Estimates, from a fitted model

Table. ML-estimated second-order elastic constant C33 [GPa].
NaLi3Cr2O8: 90
Y2Si (space group R-3m, No. 166): 125
Lu0.8Ti0.2B1.97: 380
Mg0.063Zr0.063Al0.1748Ga0.6992As: 114
TmSi2Pd10: 245
Co0.99Mn0.01O2H2: 63
Cd(SbS3)2: 46.8
Mg0.0396Zn0.0044Hf0.044Al0.912N: 339
AlP0.3As0.7O4: 89
BaZr0.44Mn0.56O3: 295
Ag5BiCl8: 44.8
Hg0.3Ir0.7Te2: 92
Yb0.03Eu0.97In2 (space group P63/mmc, No. 194): 66